Estimated by a model fitted to DFT

A H_i interstitial beside a Be_i interstitial in rutile GeO2 (P42/mnm) was studied in ML-estimated HSE06 (remark: shallow levels aren't counted), where its energy of the +3/+1 transition below the conduction band bottom equals 0.41 eV.

Within estimated HSE06, the nearest-neighbour pair of the P_In substitutional defect and As substituting for In in zinc-blende InP (F-43m) is found to have a pair binding energy (As_In(0) + P_In(+1) → As_In–P_In(+1)) of 0.58 eV.

Within surrogate HSE06, substitutional Se on the As sublattice paired with interstitial Cu in cubic GaAs (remark: shallow levels aren't counted) is found to have a +2/0 ionization level above the VBM of 0.91 eV.

A nearest-neighbor pair of Na on the Hf site and La substituting for Hf in monoclinic HfO2 (P21/c) was studied in ML-estimated HSE06, where its pair binding energy for a Fermi level at the host's own trapped hole's level equals 0.46 eV.

Within surrogate HSE06, an extra O atom between lattice sites and an extra Cu atom between lattice sites side by side in α-quartz SiO2 is found to have an association energy for Cu_i(+1) + O_i(-2) → Cu_i–O_i(-1) of 3.06 eV.

Li on the Zn sublattice as a nearest neighbour of the Co interstitial in wurtzite ZnO was studied in ML-estimated HSE06, where its binding energy in the neutral charge state equals 3.31 eV.

Within ML-HSE06, the +3 state of interstitial As atoms in Hf0.5Zr0.5O2 in hafnia's polar orthorhombic form, with Hf and Zr in alternate (001) planes is found to have an activation energy for migration of 2.19 eV.

Within surrogate r2SCAN, S_Te with a neighbouring V_Te, q = 0 in ZnTe (F-43m) (zinc-blende) is found to have an activation energy for migration of 1.95 eV.

Within ML-predicted HSE06, Ge on the Ga sublattice next to substitutional Na on the Ga site in β-Ga2O3 (C2/m) is found to have a binding energy (positive if they attract) (Fermi level at the host's own trapped hole's level) of -0.08 eV.

A complex of P on the Hf site and Sc on the Si site in HfSiO4 (I41/amd) was studied in ML-estimated HSE06 (remark: shallow levels aren't counted), where its energy of the -2/-4 transition above the valence band top equals 6.25 eV.

Sn on Si's site next to interstitial C in beta-Si3N4 was studied in surrogate HSE06, where its reaction energy gain for Sn_Si(0) + C_i(-1) → Sn_Si–C_i(-1) equals 0.63 eV.

Within surrogate r2SCAN, the +2 state of Ge interstitial in Al2O3 (C2/m) (θ-phase) is found to have a rate-limiting migration barrier of 0.93 eV.

Within ML-predicted HSE06, the first-neighbour pair formed by S occupying one O site and In on the Zr sublattice in monoclinic ZrO2 is found to have a Fermi-level-dependent binding energy at the host's own trapped hole's level of 1.25 eV.

Si_int [+2] in SnO2 (rutile) was studied in surrogate HSE06, where its activation energy for migration equals 1.36 eV.

Within ML-predicted HSE06, the C_N substitutional defect in the first coordination shell of the N_i defect in wurtzite AlN is found to have a fixed-charge binding energy (q = 0) of 2.21 eV.

Within estimated HSE06, Mn atom at an interstitial site, q = +1 in GaN (P63mc) (wurtzite) is found to have a migration barrier of 1.2 eV.